PtAu3As8 (space group R-3)
functional: ML-r2SCAN
lightness in the CIE L*a*b* color space: 78.7

YPdW6 (space group P63/mmc)
functional: ML-r2SCAN
interband ε$_2$ at 2 eV: 27.3

CuV2AsS2 (space group R3m)
functional: ML-r2SCAN
cell volume per atom: 16.0 Å3/atom

K$_7$Ba$_3$HgAs$_5$ (space group P1, no. 1)
functional: ML-HSE06
estimated smallest valence-to-conduction band separation at the same k-point: 1.40 eV

In$_{0.5}$Ga$_{0.5}$As$_{0.875}$P$_{0.125}$/In$_{0.8125}$Al$_{0.1875}$As$_{0.25}$P$_{0.75}$, (001) orientation, at the in-plane lattice constant of InP
functional: ML-HSE06 + SOC
estimated energy gap of In$_{0.8125}$Al$_{0.1875}$As$_{0.25}$P$_{0.75}$: 1.47 eV

CrCo$_4$In (space group P4/mmm, no. 123)
functional: ML-r2SCAN
optical dielectric constant (imaginary part, 633 nm): 25.3

LaAs$_2$P$_2$S$_7$ (space group C2/c, no. 15)
functional: ML-r2SCAN
polaronic binding energy of a conduction electron: 53 meV

K$_2$MgSe$_2$ (space group Ibam, no. 72)
functional: ML-r²SCAN+rVV10 shifted to the HSE06 gap
Δn(λ → ∞): 0.032